These calculated values have been blurred a little, so none is exact.

Turning to magnesium at a substitutional site next to oxygen at a substitutional site (MgC–OC) in diamond (C), the approximate hybrid DFT (HSE06) (-/2-) charge transition level above the VBM amounts to about 4.01 eV.
Applied to beryllium interstitial migration in cuprite Cu2O (#224, +2 charge state) (remark: In r2SCAN a form with the displaced host atom further from the guest, or the host further rearranged, lies up to 0.1 eV below the lowest compact form; The lowest form's or the saddle's largest moves, in the smaller cell and then in HSE06, add up to over 0.8 Å, so HSE06's value is less sure), approximate hybrid DFT (HSE06) gives the 3D migration barrier as 0.19 eV.
With the approximate PBE0 functional, the pair binding energy for Ga_Zr^{2+} + Hf_Zr^{0} → (Ga_Zr–Hf_Zr)^{2+} (isolated defects minus complex) for gallium substituting for zirconium next to hafnium substituting for zirconium (GaZr–HfZr) in monoclinic ZrO2 (remark: the host may rearrange around Ga_Zr–Hf_Zr(+2); the host may rearrange around Ga_Zr(+2)) works out to about 0.19 eV.
For C on O's site next to Li on Ga's site in beta-Ga2O3 (C2/m), we find the approximate hybrid DFT (HSE06) metastable (3+/2+) charge transition level below the CBM to be about 2.29 eV.
System: fluorine substituting for oxygen next to nitrogen substituting for oxygen (FO–NO) in ordered Hf0.5Zr0.5O2 (#7, ordered arrangement of the alloy atoms); functional: approximate DFT (r2SCAN); minimum energy found with respect to the nearest pair for charge 0 and defect–defect distance 3.95 Å: about 0.1 eV.
The approximate DFT (r2SCAN) number for the solute energy within In0.25Ga0.75As referenced to that within GaAs of Ge in place of Ga or In at the interface of In0.25Ga0.75As on GaAs(001) (1.56×10¹⁴ per cm²) is -0.06 eV.
[approximate PBE0] The (-/2-) charge transition level above the VBM for lithium substituting for aluminum next to scandium substituting for aluminum (LiAl–ScAl) in AlN is about 2.20 eV.
The approximate DFT (r2SCAN) data give the highest solute-jump saddle-point energy E_sp for oxygen-vacancy-assisted migration of oxygen-site nitrogen in monoclinic ZrO2 (#14, -1 charge state) as 2.15 eV.
With approximate DFT (r2SCAN), the (0 0 1) in-plane migration barrier for lanthanum-vacancy-assisted migration of lanthanum-site beryllium in hexagonal La2O3 (#164, -4 charge state) (remark: The guest and the vacancy have formal charges of one sign, so they may repel, and be kept together only by the definition) is about 1.15 eV.
Evaluating the shift in band alignment of In0.25Ga0.75N with respect to GaN for B substituting for Ga or In at the In0.25Ga0.75N/GaN(0001) interface (areal density 0.71 × 10¹⁴ cm⁻²) with approximate DFT (r2SCAN) gives about 0.1 eV.
For a solid solution of beryllium in iridium at a temperature of 900 K, approximate DFT (r2SCAN) gives the segregation energy at the most favourable site as about -1.3 eV.
We consider Co migration by the interstitial mechanism in SrTiO3 (I4/mcm, tetragonal, charge +2, unpaired electrons: 1) (remark: The search reached its limit of time before it had tried every likely hop, so a lower path is likelier than usual; If the spin changes on the way, to 3 unpaired electrons, the barrier in r2SCAN could be as low as 1.56 eV; If the spin changes on the way, to 3 unpaired electrons, the barrier in HSE06 could be as low as 1.48 eV), for which the approximate DFT (r2SCAN) 3D migration barrier is about 1.5 eV.
The approximate r2SCAN+rVV10 with HSE06 band edges prediction for the E_c(Mo0.75W0.25Te2) - E_c(MoSTe) of the 2D heterostructure Mo0.75W0.25Te2/MoSTe is about -0.78 eV.
Approximate hybrid DFT (HSE06) 3D migration barrier for chromium interstitial migration in ZnSe (+1 charge state, unpaired electrons: 5): 0.09 eV.
Our approximate r2SCAN+rVV10 with HSE06 band edges estimate of the E_c(InGaP2) - E_c(ZrMo2O8) for P-4m2 InGaP2(100) [zincblende (110)] on C2/c ZrMo2O8(001) is about 1.03 eV.
For nitrogen occupying germanium or silicon sites at the interface of silicon grown on (001)-oriented Si0.75Ge0.25 (areal density 1.66 × 10¹⁴ cm⁻²) (remark: another sort of site lies lower; the alloy is an ordered stand-in; a nearly equal site gives another shift), the energy for Ge-site substitution in the Si0.75Ge0.25 interior with respect to the main interfacial site at the approximate DFT (r2SCAN) level of theory is about -0.03 eV.
Applied to fluorine substituting for oxygen next to phosphorus substituting for germanium (FO–PGe) in alpha-quartz GeO2 (#152) (remark: F_O–P_Ge(0) has rearranged away from the named sites), approximate hybrid DFT (HSE06) gives the pair binding energy for neutral pair from neutral constituents (isolated defects minus complex) as about 2.45 eV.
